A fitted model's guesses for real and hypothetical materials

Mg2Mn2AlNi3As4O20 [P-1] was studied in ML-r²SCAN+U, where its CBM effective mass equals 1.87 m_0.

Within ML-r2SCAN meta-GGA, CaYAgTe3 [No. 4] is found to have a CBM effective mass of 0.58 m_0.

Within ML-r2SCAN meta-GGA, CaNpHg2BrN2O11 [No. 1] is found to have a CBM effective mass of 19.1 m_0.

WMg2HfO6 [R3] was studied in ML-r2SCAN meta-GGA, where its CBM effective mass equals 5.8 m_0.